Properties predicted by machine learning for real and hypothetical materials (not first-principles results)

[an ML model of a learned potential] amorphous As15Si12Te32Se41: density = 4.36 g/cm³
[ML-r²SCAN+rVV10 with HSE06 band edges] palladium disulfide (space group Pbca), P_S (remark: further charges may be stable): transition level above valence band (0/-1) = 0.14 eV
[ML-r²SCAN+rVV10 with HSE06 band edges] NbSe2–single-layer MoS2 interface (remark: this method failed a lab check): electron barrier = 1.42 eV
[ML-DFT-HSE06] K10TiNb3S8Cl18 (space group P-1): estimated band gap = 2.13 eV
[ML-r²SCAN+rVV10] elemental bismuth (space group R-3m), dilute As impurity: heat of solution from its element = 0.29 eV
[ML-r²SCAN+rVV10] La3Au3Bi4(100) (space group I-43d), from the bulk band edges: ionization energy = 4.19 eV
[ML-DFT-r2SCAN] Ta2PdPt6 (space group C2/m): phonon-limited resistivity at 300 K = 33.7 μΩ cm
[ML-r²SCAN+rVV10] trimagnesium dibismuthide (space group P4/m) (remark: without LO-TO splitting): highest zone-center phonon frequency = 263 cm-1
[ML-r²SCAN+rVV10] ordered NaIn0.5Al0.5Se2 (space group P-1): hole mass = 1.27 m_e
[ML-DFT-r2SCAN] elemental barium (space group P6_3/mmc), dilute Si impurity: heat of solution from its element = -0.30 eV
[ML-DFT-r2SCAN] Ni3VSe4 (space group I-42m): bulk modulus = 71 GPa
[ML-DFT-r2SCAN] SrNiPtSi2 (space group Cmmm): phonon-limited resistivity at 300 K = 24.8 μΩ cm
[ML-r²SCAN+rVV10] FeRh(100) [Pm-3m]/BaSnO3(100) [Pm-3m] interface, coincidence cell 2 (remark: this method failed a lab check): work of separation = 2.70 J/m²
[ML-DFT-HSE06] stannite AZTS(101), from the bulk band edges: ionization energy = 6.28 eV
[ML-r²SCAN+rVV10] Ni(111) on top of RhSi(001) (remark: this method failed a lab check): work of separation = 3.77 J/m²
[ML-DFT-r2SCAN] Zn19Ta14Te18S4 (space group P-4m2): estimated band gap = 0.00 eV
[ML-r²SCAN+rVV10] Cd8Sb6PN (space group P-1): shear modulus = 17.5 GPa
[ML-r²SCAN+rVV10] Rb2Ca2Eu2TeH10(010) (space group P-1): ionization energy = 3.33 eV
[ML-DFT-r2SCAN] Ti3Al3N (space group Fd-3m), (211) surface: surface energy = 1.90 J/m2
[ML-DFT-r2SCAN] Zr3MgN(130) (space group Cmcm): surface energy = 1.56 J/m2
[ML-DFT-r2SCAN] Y2PdAlZn4 (space group Amm2): bulk modulus = 89 GPa
[ML-r²SCAN+rVV10] monolayer α-In2Se3 (tetrahedral In down) on Td-WTe2: unrelaxed work of separation = 0.24 J/m²
[ML-r²SCAN+rVV10] Na3Al3Ga4Te16 (space group Immm): mean lattice thermal conductivity with one isotope of each element at 300 K by the Boltzmann equation in r2SCAN = 0.50 W/(m K)
[ML-DFT-r2SCAN] Mg4As2O9(11-23) (space group P-3c1): surface energy = 1.40 J/m2